ML-r2SCAN predicts that Nd3NiTlS7 in P63 (at 300 K) has a heat-carrier mean free path (median) of 27.0 nm.

ML-r2SCAN gives Y6SnS4 in No. 63 a cohesion energy calculated with SO coupling of 5.43 eV per atom.

ML-r2SCAN gives YRh4Ca2Al in No. 166 a lowest plasmon energy of 11.6 eV.

ML-r²SCAN shifted to the HSE06 gap gives LiCa10TcPtN8 in No. 62 a limiting efficiency of a 0.5-micrometre-thick solar cell based on the direct absorption spectrum of 29.3 %.

ML-r²SCAN+U gives Si2Ir(SeO3)3 in No. 2 (at 300 kelvin) a median lifetime of the phonons responsible for heat conduction of 16.0 ps.

ML-r2SCAN gives Y3AgSnS7 in No. 173 a largest squared electromechanical coupling factor for thickness-shear vibration of 6.0 %.

ML-r2SCAN gives TmTl6Bi2Au5 in No. 6 an energy of cohesion of 2.96 eV per atom.

ML-r2SCAN predicts that Nd4NiRh in No. 166 has a volume-specific absorption cross-section σ_abs/V of a small sphere in H₂O (400–700 nm) of 16.5 μm²/μm³.